Surrogate-model predictions for real and hypothetical materials:

With ML-r²SCAN, we obtain for Ba₂Zn₃SnMn₄ in No. 115 an elastic stiffness constant C44 of 35 GPa.
With ML-r²SCAN, we obtain for Rb₂Pd₃Se₄ in No. 69 a max. polar LO freq. of 246 cm-1.